Values estimated by a neural network for materials that may not exist

[ML-r2SCAN with HSE06's shift] amorphous Ta0.75Mg0.15Hf0.07Zr0.03O2.23 (remark: a learned potential made the glass; this method failed a lab check): estimated Tauc gap = 4.7 eV
[ML-r2SCAN with HSE06's shift] amorphous La0.83Hf0.14Al0.03O1.57 (remark: a learned potential made the glass; this method failed a lab check): estimated Tauc gap = 5.1 eV
[ML-r2SCAN with HSE06's shift] amorphous Te0.67Ge0.24Se0.09 (remark: a learned potential made the glass; this method failed a lab check): estimated Tauc gap = 0.6 eV
[ML-r2SCAN with HSE06's shift] amorphous Zr56Al26La18 oxide (remark: a learned potential made the glass; this method failed a lab check): estimated Tauc gap = 5.3 eV
[ML-r2SCAN with HSE06's shift] amorphous gallium oxynitride (N/(N+O) = 0.72) (remark: a learned potential made the glass; this method failed a lab check): estimated Tauc gap = 2.6 eV
[ML-r2SCAN with HSE06's shift] amorphous Ta0.69Ti0.22Si0.09O2.34 (remark: a learned potential made the glass; this method failed a lab check): estimated Tauc gap = 4.5 eV
[ML-r2SCAN with HSE06's shift] amorphous Si56Co44 oxynitride with 40% N (remark: a learned potential made the glass; this method failed a lab check): estimated Tauc gap = 3.8 eV
[ML-r2SCAN with HSE06's shift] amorphous Ba0.56Hf0.44O1.44 (remark: a learned potential made the glass; this method failed a lab check): estimated Tauc gap = 4.9 eV
[ML-r2SCAN with HSE06's shift] amorphous Al42Hf28Si21Nb9 oxide (remark: a learned potential made the glass; this method failed a lab check): estimated Tauc gap = 4.6 eV
[ML-r2SCAN with HSE06's shift] amorphous Ta0.78Ti0.08Zr0.08Hf0.06O2.39 (remark: a learned potential made the glass; this method failed a lab check): estimated Tauc gap = 4.6 eV
[ML-r2SCAN with HSE06's shift] amorphous S0.42Ge0.41Ga0.17 (remark: a learned potential made the glass; this method failed a lab check): estimated Tauc gap = 0.9 eV
[ML-r2SCAN with HSE06's shift] amorphous Ta0.56Pb0.22Al0.22O1.95 (remark: a learned potential made the glass; this method failed a lab check): estimated Tauc gap = 4.4 eV
[ML-r2SCAN with HSE06's shift] amorphous silicon tungsten oxynitride (W/(Si+W) = 0.04, N/(N+O) = 0.28) (remark: a learned potential made the glass; this method failed a lab check): estimated Tauc gap = 4.6 eV
[ML-r2SCAN with HSE06's shift] amorphous silicon yttrium aluminum oxynitride (Y/(Si+Y+Al) = 0.2, Al/(Si+Y+Al) = 0.07, N/(N+O) = 0.16) (remark: a learned potential made the glass; this method failed a lab check): estimated Tauc gap = 5.5 eV
[ML-r2SCAN with HSE06's shift] amorphous Se64Hf23B13 oxide (remark: a learned potential made the glass; this method failed a lab check): estimated Tauc gap = 4.7 eV
[ML-r2SCAN with HSE06's shift] amorphous Hf0.59Y0.41O1.79 (remark: a learned potential made the glass; this method failed a lab check): estimated Tauc gap = 5.5 eV
[ML-r2SCAN with HSE06's shift] amorphous Ge0.6Y0.29La0.11O1.8 (remark: a learned potential made the glass; this method failed a lab check): estimated Tauc gap = 4.9 eV
[ML-r2SCAN with HSE06's shift] amorphous Hf0.65Sr0.35O1.65 (remark: a learned potential made the glass; this method failed a lab check): estimated Tauc gap = 5.5 eV
[ML-r2SCAN with HSE06's shift] amorphous Mg0.54S0.46 (remark: a learned potential made the glass; this method failed a lab check): estimated Tauc gap = 3.4 eV
[ML-r2SCAN with HSE06's shift] amorphous silicon calcium zirconium boron oxynitride (Ca/(Si+Ca+Zr+B) = 0.15, B/(Si+Ca+Zr+B) = 0.15, Zr/(Si+Ca+Zr+B) = 0.14, N/(N+O) = 0.5) (remark: a learned potential made the glass; this method failed a lab check): estimated Tauc gap = 3.9 eV
[ML-r2SCAN with HSE06's shift] amorphous Ge43Se21Te36 (remark: a learned potential made the glass; this method failed a lab check): estimated Tauc gap = 0.6 eV
[ML-r2SCAN with HSE06's shift] amorphous Si0.74Nb0.22La0.04O2.09 (remark: a learned potential made the glass; this method failed a lab check): estimated Tauc gap = 4.9 eV
[ML-r2SCAN with HSE06's shift] amorphous magnesium oxynitride (N/(N+O) = 0.72) (remark: a learned potential made the glass; this method failed a lab check): estimated Tauc gap = 2.4 eV
[ML-r2SCAN with HSE06's shift] amorphous hafnium yttrium aluminum oxynitride (Y/(Hf+Y+Al) = 0.2, Al/(Hf+Y+Al) = 0.09, N/(N+O) = 0.49) (remark: a learned potential made the glass; this method failed a lab check): estimated Tauc gap = 3.3 eV
[ML-r2SCAN with HSE06's shift] amorphous Y0.66Al0.34O1.5 (remark: a learned potential made the glass; this method failed a lab check): estimated Tauc gap = 5.5 eV
[ML-r2SCAN with HSE06's shift] amorphous Ta73Te27 oxide (remark: a learned potential made the glass; this method failed a lab check): estimated Tauc gap = 4.2 eV
[ML-r2SCAN with HSE06's shift] amorphous Al0.4Hf0.32Y0.28O1.66 (remark: a learned potential made the glass; this method failed a lab check): estimated Tauc gap = 5.7 eV
[ML-r2SCAN with HSE06's shift] amorphous Hf78Lu15Al7 oxynitride with 50% N (remark: a learned potential made the glass; this method failed a lab check): estimated Tauc gap = 3.3 eV
[ML-r2SCAN with HSE06's shift] amorphous Y47Si30B23 oxide (remark: a learned potential made the glass; this method failed a lab check): estimated Tauc gap = 6.3 eV
[ML-r2SCAN with HSE06's shift] amorphous zirconium boron oxynitride (B/(Zr+B) = 0.27, N/(N+O) = 0.75) (remark: a learned potential made the glass; this method failed a lab check): estimated Tauc gap = 2.9 eV
[ML-r2SCAN with HSE06's shift] amorphous Si0.8Al0.13B0.07O1.9 (remark: a learned potential made the glass; this method failed a lab check): estimated Tauc gap = 7.4 eV
[ML-r2SCAN with HSE06's shift] amorphous La0.95Al0.05Ox (remark: a learned potential made the glass; this method failed a lab check): estimated Tauc gap = 4.9 eV